Neural-network predictions for possibly hypothetical materials

[ML-HSE06 + spin-orbit coupling] In0.1875Al0.125Ga0.6875As0.5P0.5–InGaP (In fraction 0.4375) heterointerface (substrate: InP(110)) (remark: this method failed a lab check): barrier height for electrons going from In0.1875Al0.125Ga0.6875As0.5P0.5 to In0.4375Ga0.5625P = 0.0 eV
[ML-r2SCAN with hybrid band edges] InGaSb2 channel with an amorphous SiO2 dielectric (remark: a learned potential made the glass; this method failed a lab check): barrier height for electrons going from InGaSb2 to SiO2 = 4.5 eV